Machine-learning estimates, not calculations

film of In(101) [I4/mmm] on NbPd3(112) [I4/mmm] by ML-r2SCAN+rVV10 → interfacial work of separation 2.57 J m-2
Fm-3m ThN(100) on P21/c LaTaO4(001) by ML-r2SCAN+rVV10 (remark: this method failed a lab check: work of separation) → interfacial work of separation 1.59 J m-2
film of Hf5Te4(110) [I4/m] on Ta2Se(001) [P4/nmm] by ML-r2SCAN+rVV10 → interfacial work of separation 0.57 J m-2
film of Ti2N(210) [P42/mnm] on GeO2(110) [P42/mnm] by ML-r2SCAN+rVV10 (remark: this method failed a lab check: work of separation) → interfacial work of separation 3.14 J m-2
film of V3S(110) [I-42m] on Ba2PbO4(001) [I4/mmm] by ML-r2SCAN+rVV10 (remark: this method failed a lab check: work of separation) → interfacial work of separation 2.82 J m-2
film of Ta5B6(010) [Cmmm] on SrHBr(001) [P4/nmm] by ML-r2SCAN+rVV10 (remark: this method failed a lab check: work of separation) → interfacial work of separation 0.36 J m-2
film of CsPbF3(110) [Pm-3m] on BaSe(100) [Fm-3m] by ML-r2SCAN+rVV10 → interfacial work of separation 0.43 J m-2
film of CuScS2(11-20) [P3m1] on MgF2(110) [P42/mnm] by ML-r2SCAN+rVV10 → interfacial work of separation 1.08 J m-2
film of ScSi(001) [Cmcm] on In(101) [I4/mmm] by ML-r2SCAN+rVV10 → interfacial work of separation 1.4 J m-2
P42/mnm MoO2(100) on P63/mmc Nb2AlC(0001) by ML-r2SCAN+rVV10 → interfacial work of separation 3.61 J m-2
film of LaPd3(100) [Pm-3m] on Y2Si2O7(110) [C2/m] by ML-r2SCAN+rVV10 (remark: this method failed a lab check: work of separation) → interfacial work of separation 1.09 J m-2
MoN(10−11) (δ-MoN type) covered by Ir(001) by ML-r2SCAN+rVV10 (remark: this method has passed no lab check, and failed one on pairs that react) → interfacial work of separation 4.57 J m-2
film of SrTl(110) [Pm-3m] on SrMg2Sb2(0001) [P-3m1] by ML-r2SCAN+rVV10 (remark: this method failed a lab check: work of separation) → interfacial work of separation 0.9 J m-2
film of HfMo2(100) [Fd-3m] on Ta(100) [Im-3m] by ML-r2SCAN+rVV10 → interfacial work of separation 5.23 J m-2
film of La(0001) [P63/mmc] on Ru2Si(100) [Pnma] by ML-r2SCAN+rVV10 → interfacial work of separation 4.17 J m-2
Mg(0001) on WSi2(110) (molybdenum disilicide structure) by ML-r2SCAN+rVV10 (remark: this method has passed no lab check, and failed one on pairs that react) → interfacial work of separation 2.1 J m-2
film of AuSn(10-10) [P63/mmc] on Mo3Te4(01-12) [R-3] by ML-r2SCAN+rVV10 → interfacial work of separation 0.77 J m-2
film of V3B4(110) [Immm] on PtSb(10-11) [P63/mmc] by ML-r2SCAN+rVV10 → interfacial work of separation 3.26 J m-2
Pnma Ni3B(010) on R-3m Ba3V2O8(0001) by ML-r2SCAN+rVV10 (remark: this method failed a lab check: work of separation) → interfacial work of separation 1.04 J m-2
P-62m Pd2Si(0001) on 4H SiC(0001)A by ML-r2SCAN+rVV10 (remark: this method failed a lab check: work of separation) → interfacial work of separation 4.12 J m-2
film of Bi2Al4O9(010) [Pbam] on KZnF3(110) [Pm-3m] by ML-r2SCAN+rVV10 → interfacial work of separation 0.32 J m-2
film of GdNbO4(22-1) [C2/c] on RbTmO2(10-14) [R-3m] by ML-r2SCAN+rVV10 → interfacial work of separation 1.24 J m-2
film of ZnRh2O4(110) [Fd-3m] on CuAlTe2(110) [I-42d] by ML-r2SCAN+rVV10 → interfacial work of separation 2.11 J m-2
P4/mbm Ta3B2(110) on Fm-3m Co2MnSi(110) by ML-r2SCAN+rVV10 → interfacial work of separation 4.65 J m-2